Estimates from a network trained on simulations for real and hypothetical materials (not calculations).

ML-r²SCAN+rVV10 and r²SCAN predicts that Cs2KRb3Zn6As3P3 (P21, monoclinic) has a C13 of 14 GPa. ML-r²SCAN predicts that MnFeNiSe6 (Cm) has a ħω_p,min of 1.43 eV. ML-r²SCAN gives intermetallic LaMgSn (Pnma, orthorhombic) a ΔH_f (incl. SOC) of -0.68 eV per atom. ML-r²SCAN predicts that intermetallic Lu3Pt4Li8 (Fm-3m, cubic) has a cohesive energy with SOC of 3.78 eV per atom. ML-r²SCAN gives glassy calcium-magnesium-palladium (65 at.% Ca, 28 at.% Mg and 7 at.% Pd) (remark: a learned potential made the glass) a bond length (mean) of 3.523 Å. ML-r²SCAN gives intermetallic Cu5MgZn6 (Cmmm, orthorhombic) a spectral reflectance R(λ) at 450 nm of 60.7 %. ML-r²SCAN+rVV10 gives cadmium monoantimonide (Fm-3m, cubic) a resistivity–mean free path product (ρλ) of 9.4 ×10⁻¹⁶ Ω m². ML-r²SCAN gives intermetallic Zr3PdAu2In3 (P-62m, hexagonal) an absorption cross section per particle volume (C_abs/V) for a small sphere immersed in water, 700 to 1350 nm of 4.30 μm²/μm³. ML-r²SCAN+rVV10 predicts that GaInSb2 (gallium indium antimonide) (I4/m, tetragonal) (for T = 300 K) has a phonon frequency below which 90% of the heat is carried of 67.7 cm^-1. ML-r²SCAN gives NiAl2SiO6 (Immm, orthorhombic) (for T = 300 K) a phonon frequency below which 50% of the heat is carried of 104 cm^-1. ML-r²SCAN+rVV10 predicts that Rb4Ag3O2 (rubidium silver oxide) (P321, trigonal) has an imaginary part of the dielectric constant due to interband transitions at 3 eV of 2.51. ML-r²SCAN predicts that Sc4SN3 (P63/mmc) has an average volume per atom of 12.9 Å^3/atom. ML-r²SCAN+rVV10 gives Rb2Sb5As3P6 (P-1, triclinic) a C13 of 10 GPa. ML-r²SCAN with HSE06 band edges predicts that interstitial H in BaSr3F8 (Pm-3m) (in the growth that favours it most) (remark: further charges may be stable) has a formation energy E_f of the defect with charge 0 for a Fermi level at the top of the valence band of 3.07 eV. ML-r²SCAN + spin-orbit coupling gives NaLiB2C2 (P63/mmc) a conduction-band spin splitting of 0.0 meV. ML-r²SCAN gives Ti4TcMn (Pmmn) a maximum local magnetic moment of 2.72 μ_B.